1L-BiOBr supported on Pb(111) by ML-r2SCAN+rVV10 -> unrelaxed separation energy per unit area 0.31 J/m2
Y16CoNi7C20 (space group P-6m2) by ML-r2SCAN -> incompressibility 133 GPa
Hf2MoTa2 (space group P4/mbm) by ML-r2SCAN -> E_f 0.05 eV per atom
Si3Ge(112) [diamond structure (110)]/Bi2In4S9(001) stack by ML-r2SCAN+rVV10 with HSE06 band edges -> VBO (Si3Ge relative to Bi2In4S9) 1.58 eV
MgZr3Co4 (space group R-3m) by ML-r2SCAN -> predicted VBM–CBM gap 0.00 eV
a-Ga6S5Si62Te27 by ML-r2SCAN+rVV10 (remark: a learned potential made the glass) -> density ρ 3.72 g/cm3
Na5FeO4 (space group Pbca) by ML-r2SCAN+U and HSE06 -> static k value 7.6
interface between Nb(110) and W-terminated WC(0001) (tungsten carbide structure) by ML-r2SCAN+rVV10 (remark: this method failed a lab check) -> interfacial cleavage energy 5.22 J/m2
scheelite-type sodium neodymium double tungstate (space group I-4) by ML-r2SCAN -> shear modulus of elasticity 34.9 GPa
Ti3SnC2 (space group P63/mmc) by ML-r2SCAN -> average linear thermal expansion coefficient at 300 K 7.5 ×10⁻⁶ K⁻¹
Y4NiGa12 (space group Im-3m) by ML-r2SCAN -> plasma frequency 3.61 eV
bilayer TaFeTe4 by ML-r2SCAN+rVV10 (remark: this method failed a lab check) -> reversible work of separation per unit interface area 0.360 J/m2
Fm-3m NbC(100) on Fm-3m Li3Sb(110), fit 3 by ML-r2SCAN+rVV10 with HSE06 band edges (remark: this method failed a lab check) -> Ec − EF at the interface 0.68 eV
B5C3N (space group P63mc), B migration by the interstitial mechanism, charge: 3, path: the easiest by ML-r2SCAN on a learned potential's paths -> migration energy barrier 0.65 eV
Ra3Si6O9N4 (space group P3) by ML-r2SCAN -> incompressibility 93 GPa
monolayer SnO on In(001) by ML-r2SCAN+rVV10 -> unrelaxed separation energy per unit area 0.34 J/m2
junction between K0.5Na0.5Ta0.75Nb0.25O3 and LaAl0.5In0.5O3 on SrTiO3(001) by an ML model of a dielectric-dependent hybrid with spin–orbit coupling (remark: this method failed a lab check) -> VBO (K0.5Na0.5Ta0.75Nb0.25O3 relative to LaAl0.5In0.5O3) 0.00 eV
amorphous Ti oxynitride with 14% N by ML-r2SCAN+rVV10 (remark: a learned potential made the glass) -> Young modulus 141 GPa
Rh3Cd (space group C2/m) by ML-r2SCAN -> electron-phonon resistivity at 300 K 16.4 μΩ·cm
junction between Al0.8125Ga0.1875As0.125P0.875 and In0.6875Ga0.3125P on GaP(110) by ML-HSE06 with spin–orbit coupling (remark: this method failed a lab check) -> CBO (In0.6875Ga0.3125P relative to Al0.8125Ga0.1875As0.125P0.875) -0.02 eV
Mg2CdAs2 (space group I-42d) by ML-r2SCAN -> predicted VBM–CBM gap 1.14 eV
Sc2MnFe4Si(100) surface (space group P213) by ML-r2SCAN -> specific surface energy 1.94 J/m2
Fe2Ni9Au (space group P4/mmm), Ni and Fe on each other's sites, charge: 0 by ML-r2SCAN -> energy required to interchange two atoms on nearby lattice sites 0.05 eV
BaSr3Ca8 (space group Cm), (010) surface by an ML model of the study of adsorption in HSE06 (starting from r2SCAN's structures) -> N adsorption energy (HSE06) -1.67 eV